formula, space group, functional, result
Al4 Dy3, P-4m2, ML-DFT (r2SCAN), modulus of rigidity 45.2 GPa
Ga9 Gd3 Ni2, Immm, ML-DFT (r2SCAN), free-carrier plasma frequency 3.12 eV
Ba3 In2 Sr1, Pmc2_1, ML-rev-vdW-DF2, ΔEf -0.35 eV per atom
Hf2Zr4Fe21, C2/m, ML-PBEsol + SOC, ρ(300 K) 47 μΩ-cm